Estimates, from a fitted model

ML-estimated energy gap [eV]
Dy0.95Yb0.05VO4, 3.8
Ti0.97Ta0.03O2, 3.3
Mg2Ge3AsN7, 3.7
NaOsPb2Br5Cl4, 1.8
orthorhombic La2.55Sm0.45LuSe6 (Pnnm), 1.3
Be0.05Zn0.95Al2Se2Te2, 2.7
CsTm2AsS7, 2.4
monoclinic Sr2Fe2Se3O2 (C2/m), 0.9
NiSb2MoO7, 2.5
hexagonal Ba3YbAl3O9 (P63cm), 4.0
Na0.83In5Cu0.17S8, 2.0
K2CdAs4S8, 2.2
Ba3Sn0.57Sb2.43Se8, 1.0
KNbSe2O9, 3.6
Al0.1Ga1.9O3, 5.1
Ba6Zn4Hg3Se2S11, 2.3